Rough figures, taken from calculations and perturbed at random.

Approximate HSE | thallium occupying the silicon site at the interface of GaP grown on (001)-oriented silicon (1.69×10¹⁴ per cm²) | interface segregation energy E_seg with respect to bulk Si | about -0.66 eV
The table lists the approximate r²SCAN mean segregation energy ΔE_seg per point defect for a (10-11) grain boundary in Ru with S in hole 1 and S for its tight atom as -1.06 eV.
The approximate r²SCAN data give the change in the band offsets of GaAs relative to Ge for tin occupying the germanium site at the interface of GaAs grown on (110)-oriented germanium (1.46×10¹⁴ per cm²) as about -0.01 eV.
If you need the barrier height Φ_Bp for I41/amd YSi2(001) on R-3m NaErS2(10-14) (remark: this method failed a lab check: a barrier's change between two metals on one substrate; 4f levels left out), approximate r²SCAN+rVV10 with HSE06 band edges gives about 2.11 eV.
Our approximate r²SCAN estimate of the interface segregation energy E_seg with respect to bulk Si for a substitutional N impurity (Ge or Si site) at the Si0.75Ge0.25-on-Si(001) interface (1.69×10¹⁴ per cm²) (remark: another sort of site lies lower; the alloy is an ordered stand-in; a nearly equal site gives another shift) is about -0.1 eV.
Turning to the complex formed by a substitutional aluminum impurity at the silicon site and a substitutional aluminum impurity at the silicon site in 4H-SiC, the approximate HSE (0/−) level's depth below the conduction band minimum amounts to about 3.38 eV.
When a ZrSe2/GaSe van der Waals heterostructure is treated with approximate r²SCAN+rVV10 with HSE06 band edges, the CBO (ZrSe2 relative to GaSe) is -1.70 eV.
Approximate r²SCAN+rVV10 with HSE06 band edges predicts the VBO (WTe2 relative to MoSeTe) for MoSeTe on WTe2 (remark: this method failed a lab check: barrier for holes) to be about 0.67 eV.
